| Formula | Space group | Method | Lead of parallel spins over the best other order [meV per magnetic atom] |
|---|---|---|---|
| Co1 O8 Rb1 Tc2 | P-3 | ML-r²SCAN+U+rVV10 | 4 |
| Cu1 O6 Y3 | Ia-3 | ML-r²SCAN+rVV10 | -5 |
| Mn4 O3 W2 | C2/m | ML-r²SCAN+D4 | -173 |
| C2 Fe2 Ti1 | I4/mmm | ML-r2SCAN meta-GGA | -9 |
| Ag2 Cr1 F4 | P2_1/c | ML-r²SCANh | 0 |
| F2 Ni1 O3 Y2 | Cccm | ML-r²SCAN+U | -49 |
| SrNi5 | P63mc | ML-r2SCAN meta-GGA | 15 |
| Ba2 Co1 F14 Mg1 Y2 | C2/c | ML-r²SCAN+U | 1 |